Formula & Functional & Remark & Ev(first layer) - Ev(second layer) [eV] \\
\hline
In0.0625Al0.125Ga0.8125N/Ga0.8125Al0.1875N, strained to GaN (0001) & ML-HSE06 with spin–orbit coupling & this method failed a lab check & 0.13 \\
Al0.25In0.75As/AlSb0.875As0.125, strained to InAs (110) & ML-HSE06 with spin–orbit coupling & this method failed a lab check & -0.25 \\
Al0.6875In0.3125P/In0.0625Al0.3125Ga0.625As0.125Sb0.875, strained to InP (110) & ML-HSE06 with spin–orbit coupling & this method failed a lab check & -1.27 \\
Ga0.25In0.75As/Ga0.125In0.875P, strained to InP (110) & ML-HSE06 with spin–orbit coupling & this method failed a lab check & 0.51 \\
InSb0.125As0.875/Al0.9375In0.0625Sb, strained to GaSb (001) & ML-HSE06 with spin–orbit coupling & this method failed a lab check & -0.12 \\
MgS0.8125Se0.0625Te0.125/Ge, strained to GaAs (001) & ML-HSE06 with spin–orbit coupling & this method failed a lab check & -2.08 \\
ZnO/Ga0.75Al0.25N, strained to In0.3125Al0.6875N (0001) & ML-HSE06 with spin–orbit coupling & this method failed a lab check & 0.16 \\
GaP0.3125As0.6875/Ge0.1875Si0.8125, strained to Si (001) & ML-HSE06 with spin–orbit coupling & this method failed a lab check & 0.16 \\
GaAs/Al0.5625Ga0.4375As0.8125Sb0.1875 on GaAs(001) & ML-HSE06 with spin–orbit coupling & this method failed a lab check & -0.03 \\
In0.4375Al0.5625Sb/In0.5625Al0.4375As0.625P0.375 on GaSb(001) & ML-HSE06 with spin–orbit coupling & this method failed a lab check & 0.67 \\
Ga0.875In0.125N/Ga0.3125Al0.6875N, strained to GaN (0001) & ML-HSE06 with spin–orbit coupling & this method failed a lab check & 0.56 \\
In0.8125Al0.1875As0.625Sb0.375/AlSb0.875As0.125, strained to GaSb (001) & ML-HSE06 with spin–orbit coupling & this method failed a lab check & 0.14 \\
Ga0.375In0.625As/GaAs, strained to GaAs (110) & ML-HSE06 with spin–orbit coupling & this method failed a lab check & 0.29 \\
InAs/In0.625Ga0.375As0.8125Sb0.1875, strained to GaAs (001) & ML-HSE06 with spin–orbit coupling & this method failed a lab check & -0.17 \\
GaAs0.625Sb0.375/MgS0.375Se0.625 on InP(001) & ML-HSE06 with spin–orbit coupling & this method failed a lab check & 2.32 \\
Ga0.6875In0.3125As/In0.25Al0.6875Ga0.0625As, strained to InP (001) & ML-HSE06 with spin–orbit coupling & this method failed a lab check & 0.36 \\